Q: What does ML-r2SCAN+rVV10 give for the single-layer WS₂/NiSi₂(111) interface?
A: The work of adhesion W_adh for rigid separation is 0.35 J m-2.

Q: What does ML-r²SCAN give for LaPdCuAl2 (P4/nmm)?
A: The modulus of rigidity is 29.9 GPa.

Task: estimate the ML-r2SCAN+rVV10 result for non-crystalline Ge₅₇Te₁₉Se₁₇In₇ (remark: a learned potential made the glass).
Answer: E_form 0.00 eV/atom

Q: What does ML-r²SCAN give for La₂GaAl₂ (No. 12)?
A: The formation energy per atom is -0.56 eV/atom.

Task: estimate the ML-r2SCAN+rVV10 result for TiN(001) on top of rock salt-structured KCl(110) (remark: this method failed a lab check).
Answer: work of separation W_sep 0.36 J m-2

Q: What does ML-r2SCAN with HSE06 band edges give for interstitial H in Cu2CdSiSe3S (Cm) (in the growth that favours it most) (remark: further charges may be stable)?
A: The formation energy for EF in the middle of the band gap is 1.79 eV.

Q: What does ML-r2SCAN on a learned potential's paths give for palladium vacancy hopping in palladium monotelluride (No. 194) (path: the easiest)?
A: The migration barrier is 0.65 eV.

Task: estimate the ML-HSE result for Sr₂YGe₂GaO₇ (No. 146).
Answer: predicted VBM–CBM gap 3.57 eV

Q: What does ML-r²SCAN give for Ca₂Ag₆Bi₅O₁₈ (No. 1)?
A: The electron-phonon resistivity at 300 K is 96 uOhm cm.

Q: What does an ML model of the study of a defect (r2SCAN, against HSE06's band edges) give for the point defect Alᵢ in Ba₄Al₆O₁₃ (No. 155) (remark: further charges may be stable)?
A: The mid-gap defect formation energy in the most favourable chemical-potential limit is -0.71 eV.

Q: What does ML-r²SCAN give for Mg₂AsO₆ (No. 70)?
A: The formation energy per atom is -1.80 eV/atom.

Task: estimate the ML-r²SCAN result for Sr₇Mg₅Si₁₅IrO₄₄ (No. 2).
Answer: effective hole mass 24.6 m0

Task: estimate the ML-r2SCAN+rVV10 result for the point defect V_Sb⁰ in HgSb₂O₄ (No. 12) (Sb-rich).
Answer: formation energy E_f 4.97 eV

Task: estimate the ML-HSE06 with spin–orbit coupling result for a CdS₁₋ₓSeₓ (x = 0.5)/InₓAl₁₋ₓSb (x = 0.25) heterostructure grown on GaSb(110) (remark: this method failed a lab check).
Answer: electron barrier from CdS₀.₅Se₀.₅ into In₀.₂₅Al₀.₇₅Sb 1.20 eV

Q: What does ML-r2SCAN with hybrid band edges give for amorphous P0.7Ta0.3O2.5 on InGaAs2 (remark: a learned potential made the glass; this method failed a lab check)?
A: The electron barrier from InGaAs₂ into P₀.₇Ta₀.₃O₂.₅ is 3.08 eV.

Q: What does ML-HSEsol give for RbGeOF (Pna21)?
A: The predicted VBM–CBM gap is 4.03 eV.